Estimates, from a fitted model

Columns: ML-estimated point of fusion [kelvins]; ML-estimated volume per atom [Å³ per atom]; ML-estimated Debye temperature [K]
IBr₃: 340 35.4 111
Nd2YbB12: 2811 10.46 674
RbF3: 426 17.86 180
SBr4O (P-1): 270 29.8 115
GaW: 1806 15.23 343
RbTeF₃: 662 20.7 184
TmBe₁₃: 1907 9.41 893
GaRhW (No. 62): 1721 14.54 323